Surrogate-model predictions

wurtzite AlN [P63mc], As on N's site next to B on Al's site / ML-predicted HSE06 / binding energy (positive if they attract) (As_N(+2) + B_Al(+1) → As_N–B_Al(+3)): 2.03 eV
diamond cubic Si [Fd-3m], O-on-Si substitution directly beside Sn occupying one Si site / surrogate HSE06 / neutral complex dissociation energy: 0.79 eV
rutile SnO2, Al substituting for Sn paired with C replacing an O atom / surrogate HSE06 / binding energy (positive if they attract) (Al_Sn(-1) + C_O(+4) → Al_Sn–C_O(+3)): 2.7 eV
monoclinic HfO2, interstitial Fe and one Br atom in place of a host O atom side by side / estimated HSE06 / binding energy (positive if they attract) (Br_O(-1) + Fe_i(-1) → Br_O–Fe_i(-2)): 0.66 eV
4H-SiC, one Zn atom in place of a host C atom as a nearest neighbour of Al substituting for C / estimated HSE06 / fixed-charge binding energy for Al_C(0) + Zn_C(-1) → Al_C–Zn_C(-1): 1.04 eV
MgO [Fm-3m], Al substituting for Mg next to substitutional Hf on the Mg sublattice / surrogate HSE06 / reaction energy gain for Al_Mg(+1) + Hf_Mg(+2) → Al_Mg–Hf_Mg(+3): -0.7 eV
cuprite Cu2O, N on O's site next to interstitial F / estimated HSE06 / energy released by the reaction N_O(0) + F_i(+1) → N_O–F_i(+1): 1.18 eV
cubic GaAs, Be on Ga's site next to Ta on Ga's site / ML-predicted HSE06 / charge-conserving binding energy for Be_Ga(-1) + Ta_Ga(+1) → Be_Ga–Ta_Ga(0): 0.31 eV
cubic BN, Mg on the B site beside Ge substituting for B / ML-predicted HSE06 / binding energy (positive if they attract) (Fermi level at the conduction band's bottom): 0.11 eV
hexagonal La2O3, Al at a La site next to interstitial Fe / estimated HSE06 / complex binding energy with E_F at mid-gap: 0.63 eV
2H-WS2 [P63/mmc], extra Fe atom between lattice sites with the Lu_W substitutional defect as its nearest neighbour / ML-HSE06 / binding energy (positive if they attract) (Fermi level at the conduction band's bottom): 0.33 eV
monoclinic ZrO2 [P21/c], interstitial Cu atom next to Li at a site normally held by Zr / estimated HSE06 / Fermi-level-dependent binding energy at the host's own trapped hole's level: 0.37 eV
monoclinic Ga2O3, nearest-neighbour configuration of the F interstitial and substitutional Zr on the Ga site / ML-predicted HSE06 / binding energy (positive if they attract) (Zr_Ga(+1) + F_i(-1) → Zr_Ga–F_i(0)): 1.01 eV
beta-Si3N4, single Ta atom replacing Si with the Ca-on-Si substitution as its nearest neighbour / surrogate HSE06 / binding energy when E_F lies at mid-gap: 1.46 eV
zircon, ZrSiO4, W on Si's site next to interstitial K / ML-HSE06 / E_B (neutral): 1.32 eV
alpha-quartz SiO2, Al on Si's site next to interstitial O / surrogate HSE06 / reaction energy gain for Al_Si(0) + O_i(0) → Al_Si–O_i(0): 1.67 eV
bulk 2H-MoS2, 1NN complex of As occupying one Mo site with interstitial H / ML-predicted HSE06 / binding energy (positive if they attract) (As_Mo(-1) + H_i(+1) → As_Mo–H_i(0)): 1.22 eV
wurtzite GaN [P63mc], interstitial O beside a Ge_Ga substitution / ML-predicted HSE06 / fixed-charge binding energy for Ge_Ga(+1) + O_i(0) → Ge_Ga–O_i(+1): 0.06 eV
zinc-blende SiGe, complex of a single Ni interstitial and B occupying one Si site at nearest-neighbour separation, an ordered alloy / estimated HSE06 / fixed-charge binding energy for B_Si(-1) + Ni_i(0) → B_Si–Ni_i(-1): 0.19 eV
Hf0.5Zr0.5O2 in hafnia's polar orthorhombic form, with Hf and Zr in alternate (001) planes, Ag_Zr-Mg_Hf complex / ML-estimated HSE06 / binding energy (positive if they attract) (Ag_Zr(-1) + Mg_Hf(-2) → Ag_Zr–Mg_Hf(-3)): 0.32 eV
alpha-quartz GeO2 [P3121], nearest-neighbour pair of the O monovacancy and Sn occupying one Ge site / ML-estimated HSE06 / binding energy of the +2 complex: 0.28 eV
bixbyite Y2O3, B on Y's site next to C on O's site / ML-predicted HSE06 / equilibrium binding energy at mid-gap: 3.23 eV